Estimates, from a fitted model

For each compound: ML-estimated atomic volume [Å³]; ML-estimated bulk modulus K [gigapascals]; ML-estimated Debye temperature [kelvin]
KGaP2O7 is 12.96, 55, 468
K₂V₃Nb₄O₂₁ is 15.22, 51, 371
CeAgAs₁.₉₇Au₀.₀₃ is 21.8, 80, 251
Ti₅.₀₀₉Ge₂.₇₄Al₀.₂₂₅₉Cu₀.₀₂₅₁ is 16.18, 130, 455
CaC₃NO₄ is 13.00, 42, 378
K0.25Tl0.75ZnH5C2P2O6 is 11.71, 25, 288
K2V2Fe3H2O10 (space group C2/m) is 12.48, 68, 379
CeNi₁.₉Ge₂Rh₀.₁ (space group I4/mmm, tetragonal) is 16.80, 110, 303
Yb₀.₉Ca₀.₁P is 21.8, 90, 279
BH₅PCl is 12.41, 9, 249
Cs₄SrO₃ is 28.7, 25, 140
Ag₂Ba₂C₃O₉ is 14.22, 53, 266
Cu₀.₉₅Mn₀.₀₅I is 28.0, 37, 168
Fe0.9Co0.1TeO3F is 13.30, 62, 345
Cs₂Te₂W₃O₁₄ is 15.99, 48, 239
Sr3Ag6Nb2O11 is 15.27, 90, 270
Mn2S7 is 20.1, 46, 323
K2B2O5 is 14.26, 33, 316
Cu₃Mo₂P₄H₁₂N₂O₁₀ is 10.36, 38, 345
Sr0.96Ca0.04Au2F8 is 16.17, 21, 165
La₂YbRuO₆ is 13.44, 150, 365
Fe₂S₃ is 15.86, 62, 376
Tm3Zn3Ga2N is 17.70, 100, 323
Ca₂AlClO₃ (space group P2₁/c, monoclinic) is 14.60, 90, 512